All values below are estimates from a machine-learned model of what the named method would give, not calculations or measurements. Some random noise has been added.

Entry for the nearest-neighbour pair of substitutional Li on the Te site and an extra Cr atom on the monolayer in ML molybdenum ditelluride: estimated DFT-HSE06 pair binding energy (neutral charge states, negative if unbound) = 1.02 eV.
The entry for the Cu_i defect where pentatitanium trisilicide meets germanium(110) (remark: an idealized interface) records the estimated DFT-r2SCAN bulk-to-interface segregation energy as -2.1 eV.
For interstitial Cl placed at the tungsten (bcc)-on-SiGe(110) interface (remark: an idealized interface), we find the estimated DFT-r2SCAN segregation energy to be -2.4 eV.
For the relaxed separation energy per unit area for the barium(110)/molybdenum monocarbide (10-10) (tungsten carbide structure) boundary decorated with B at a dose of 4.7e14 cm^-2 (remark: not checked against measurements), the estimated DFT-r2SCAN value is 2.5 J m-2.
Checked the estimated DFT-HSE06 complex binding energy (energy released on pairing) for neutral pair from neutral constituents for the (Cᵢ + Ti_La) complex in rhombohedral lanthanum aluminate (R-3c, #167) and got 5.3 eV.
In this work, the relaxed work of separation (cost per unit area of detaching the film, with the impurity on the more favourable face) for indium(101) in contact with magnesium fluoride (110) (rutile structure) across an interface containing B at 7.1 atoms per nm² (remark: not checked against measurements) at the estimated DFT-r2SCAN level is about 0.2 J m-2.
The segregation energy (dopant energy at the best interface site minus that inside the semiconductor) that estimated DFT-r2SCAN assigns to the Cl_i defect at the buried interface of hafnium nitride (rock salt)-covered silicon(110) (remark: an idealized interface) is -3.33 eV.
The estimated DFT-HSE06 prediction for the incremental binding energy (separate cluster and interstitial minus the combined complex, all neutral) of a vacancy with one Zn on neighbouring lattice sites in diamond-cubic germanium (Fd-3m, cubic) after capturing the Mo interstitial is 2.67 eV.
Turning to an interface holding O at 1/3 monolayer coverage between iridium(111) and hafnium oxide (110) (polar orthorhombic hafnia structure) (remark: not checked against measurements), the estimated DFT-r2SCAN work of adhesion (energy per area to part the interface into relaxed surfaces, leaving the impurity where the energy is lower) amounts to 0.56 J m-2.
With estimated DFT-r2SCAN, the segregation energy (dopant energy at the best interface site minus that inside the semiconductor) for a substitutional Sb atom placed at the lithium-on-silicon(111) interface (remark: an idealized interface) is about -1.60 eV.
